Surrogate-model predictions

Q: What does estimated HSE06 hybrid DFT give for P(Zr)-Cu(i) in monoclinic zirconium dioxide (remark: shallow levels aren't counted)?
A: The (2+/0) CTL above the VBM is 3.72 eV.

Task: estimate the estimated HSE06 hybrid DFT result for Al(i)-Co(i) in aluminum nitride.
Answer: E_b for (Al(i)–Co(i)) (q = +3) formed from Al(i) (q = +2) + Co(i) (q = +1) (isolated defects minus complex) -0.51 eV

Task: estimate the ML-estimated HSE06 hybrid DFT result for Be on Si's site next to P on O's site in α-quartz SiO2 (space group P3221).
Answer: E_b for (Be(Si)–P(O)) (q = +2) formed from Be(Si) (q = 0) + P(O) (q = +2) (isolated defects minus complex) 6.81 eV

Task: estimate the ML-r2SCAN meta-GGA result for W hopping between interstitial positions in gallium(III) arsenide (q=0).
Answer: migration barrier 1.28 eV

Q: What does surrogate r2SCAN meta-GGA give for migration of the F(N)–V(N) pair in gallium(III) nitride (q=+1)?
A: The migration barrier is 3.81 eV.

Task: estimate the ML-HSE06 hybrid DFT result for Lu(Hf)-Fe(i) in monoclinic hafnia (space group P2_1/c) (remark: shallow levels aren't counted).
Answer: (0/1−) CTL above the VBM 3.88 eV

Task: estimate the ML-HSE06 hybrid DFT result for B(Si)-N(Si) in 4H-silicon carbide (space group P6_3mc).
Answer: E_b for (B(Si)–N(Si)) (q = -1) formed from B(Si) (q = -1) + N(Si) (q = 0) (isolated defects minus complex) 0.27 eV

Q: What does estimated HSE06 hybrid DFT give for Mg on C's site next to Mn on C's site in cubic diamond (C) (remark: shallow levels aren't counted)?
A: The (0/1−) CTL below the CBM is 2.34 eV.

Q: What does ML-HSE06 hybrid DFT give for Ga(Zr)-Ge(Hf) in ordered Hf0.5Zr0.5O2 (space group Pc) (alloy in an ordered configuration) (remark: shallow levels aren't counted)?
A: The (0/1−) CTL above the VBM is 0.94 eV.

Task: estimate the surrogate HSE06 hybrid DFT result for interstitial C next to interstitial N in HfSiO4 (space group I41/amd) (remark: shallow levels aren't counted).
Answer: (5+/3+) CTL below the CBM 6.47 eV

Task: estimate the estimated HSE06 hybrid DFT result for Ga(Si)-V(Si) in sinoite (disilicon dinitride oxide) (remark: shallow levels aren't counted).
Answer: (4−/5−) CTL below the CBM 1.5 eV

Task: estimate the ML-estimated HSE06 hybrid DFT result for Se on P's site next to Ti on In's site in zinc-blende InP (space group F-43m).
Answer: E_b for (Se(P)–Ti(In)) (q = +2) formed from Se(P) (q = +1) + Ti(In) (q = +1) (isolated defects minus complex) -0.45 eV

Task: estimate the ML-estimated HSE06 hybrid DFT result for Ca(W)-Ca(W) in 2H-tungsten diselenide (space group P6_3/mmc) (remark: shallow levels aren't counted).
Answer: (1−/2−) CTL above the VBM 0.91 eV

Q: What does estimated HSE06 hybrid DFT give for interstitial F next to interstitial Fe in bixbyite In2O3 (space group Ia-3)?
A: The E_b for (F(i)–Fe(i)) (q = 0) formed from F(i) (q = -1) + Fe(i) (q = +1) (isolated defects minus complex) is 0.64 eV.

Task: estimate the ML-predicted HSE06 hybrid DFT result for Ga(Mg)-Co(i) in magnesia (remark: shallow levels aren't counted).
Answer: (3+/2+) CTL above the VBM 2.54 eV

Task: estimate the estimated HSE06 hybrid DFT result for Ca(Sn)-Nb(Sn) in rutile stannic oxide (space group P4_2/mnm).
Answer: E_b for (Ca(Sn)–Nb(Sn)) (q = 0) formed from Ca(Sn) (q = -1) + Nb(Sn) (q = +1) (isolated defects minus complex) 1.06 eV

Task: estimate the estimated HSE06 hybrid DFT result for Ba(Zn)-Li(Zn) in zinc(II) oxide.
Answer: E_b for (Ba(Zn)–Li(Zn)) (q = 0) formed from Ba(Zn) (q = 0) + Li(Zn) (q = 0) (isolated defects minus complex) 0.53 eV

Q: What does estimated HSE06 hybrid DFT give for Y(Ca)-Ni(i) in fluorite calcium fluoride?
A: The E_b for (Y(Ca)–Ni(i)) (q = +1) formed from Y(Ca) (q = +1) + Ni(i) (q = 0) (isolated defects minus complex) is 0.22 eV.

Task: estimate the ML-HSE06 hybrid DFT result for migration of the Y(Sc)–V(Sc) pair in bixbyite scandia (q=-3).
Answer: migration barrier 2.73 eV

Task: estimate the ML-estimated HSE06 hybrid DFT result for Be(Ga)-O(i) in β-gallium(III) oxide (remark: shallow levels aren't counted).
Answer: (2+/1+) CTL above the VBM 0.53 eV

Q: What does ML-predicted HSE06 hybrid DFT give for Ge(Si)-Ni(Si) in silicon?
A: The E_b for Fermi level in the middle of the gap (isolated defects minus complex) is 0.12 eV.

Task: estimate the estimated r2SCAN meta-GGA result for migration of the Te(O)–V(O) pair in rutile germania (q=+2).
Answer: migration barrier 3.05 eV

Task: estimate the ML-estimated HSE06 hybrid DFT result for Al(Zr)-Ga(Zr) in zircon (ZrSiO4) (remark: shallow levels aren't counted).
Answer: (1−/2−) CTL below the CBM 5.11 eV

Task: estimate the surrogate HSE06 hybrid DFT result for Ti(W)-Na(i) in tungstenite (tungsten disulphide) (space group P6_3/mmc).
Answer: E_b for Fermi level at the conduction band minimum (isolated defects minus complex) 0.98 eV